Machine-learning estimates, not calculations

| Crystal | Theory | Work of separation (WoS) [J/m2] |
|---|---|---|
| Fm-3m Rb<sub>2</sub>TeCl<sub>6</sub>(100)/R-3m KBiS<sub>2</sub>(11-20) stack | ML-estimated r2SCAN+rVV10 | 0.35 |